We used a machine-learned model to estimate what the named method would give for every value below; these are not calculations or measurements. Some random noise has been added.

With exchange and correlation described by surrogate r2SCAN, the minimum segregation energy (interface minus semiconductor interior, at the most favourable site) for an interstitial Nb atom located at the Si(001)/amorphous Ga0.7La0.3O1.5 boundary (remark: an idealized interface; a learned potential made the glass) is 0.1 eV.
Going by surrogate r2SCAN, the bulk-to-interface segregation energy for the Ca5Ge3 (relaxed from COD 1525750)/SiGe(001) heterointerface hosting a single Al interstitial (remark: an idealized interface) should be -1.8 eV.
The surrogate HSE06 prediction for the binding energy (drop in energy from two distant neutral defects to one neutral pair) of the Sb_O substitutional defect and an interstitial Cr atom on neighbouring sites in ZrO2 is 2.61 eV.
What does surrogate HSE06 give for the pairing energy (isolated neutral defects minus neutral pair, positive if bound) of rhombohedral LaAlO3 containing an interstitial Cr atom and the Cl_O substitutional defect as nearest neighbours? 0.2 eV.
Checked the surrogate r2SCAN energy of segregation (dopant at the optimal interface site minus dopant in the semiconductor) for the Rh/Ge(110) heterointerface hosting a single B interstitial (remark: an idealized interface) and got -3.4 eV.
The entry for interstitial C and the C_O substitutional defect side by side in HfO2 (Pca21) (remark: all defects neutral) records the surrogate HSE06 pairwise binding energy as 3.9 eV.
